Output of a DFT surrogate for real and hypothetical materials.

Fe<sub>39</sub>Co<sub>39</sub>W<sub>8</sub>B<sub>14</sub> amorphous alloy (at.%); ML-r2SCAN (remark: a learned potential made the glass); mass density 9.28 g/cm3
amorphous Pb28Nb26Si24Zr22 oxide; ML-r2SCAN+rVV10 (remark: a learned potential made the glass); mass density 5.27 g/cm3
a-(Ta<sub>2</sub>O<sub>5</sub>)<sub>0.92</sub>(Ga<sub>2</sub>O<sub>3</sub>)<sub>0.08</sub>; ML-r2SCAN+rVV10 (remark: a learned potential made the glass); mass density 7.29 g/cm3
a-Hf<sub>0.86</sub>La<sub>0.14</sub>O<sub>1.452</sub>N<sub>0.319</sub>; ML-r2SCAN+rVV10 (remark: a learned potential made the glass); mass density 9.16 g/cm3
amorphous Ge18Ag82; ML-r2SCAN+rVV10 (remark: a learned potential made the glass); mass density 8.69 g/cm3
amorphous Si64Zr19B17 oxide; ML-r2SCAN+rVV10 (remark: a learned potential made the glass); mass density 2.70 g/cm3
amorphous Sn58Ga30Co12 oxide; ML-r2SCAN+rVV10 (remark: a learned potential made the glass); mass density 6.20 g/cm3
a-(Al<sub>2</sub>O<sub>3</sub>)<sub>0.538</sub>(P<sub>2</sub>O<sub>5</sub>)<sub>0.349</sub>(GeO<sub>2</sub>)<sub>0.113</sub>; ML-r2SCAN+rVV10 (remark: a learned potential made the glass); mass density 2.82 g/cm3
a-(TiO<sub>2</sub>)<sub>0.58</sub>(ZnO)<sub>0.34</sub>(SnO<sub>2</sub>)<sub>0.08</sub>; ML-r2SCAN+rVV10 (remark: a learned potential made the glass); mass density 4.69 g/cm3
a-Ge<sub>38</sub>As<sub>14</sub>S<sub>48</sub> (at.%); ML-r2SCAN+rVV10 (remark: a learned potential made the glass); mass density 3.58 g/cm3
a-(SiO<sub>2</sub>)<sub>0.895</sub>(Al<sub>2</sub>O<sub>3</sub>)<sub>0.083</sub>(Y<sub>2</sub>O<sub>3</sub>)<sub>0.022</sub>; ML-r2SCAN+rVV10 (remark: a learned potential made the glass); mass density 2.40 g/cm3
a-As<sub>14</sub>Te<sub>53</sub>Se<sub>33</sub> (at.%); ML-r2SCAN+rVV10 (remark: a learned potential made the glass); mass density 5.21 g/cm3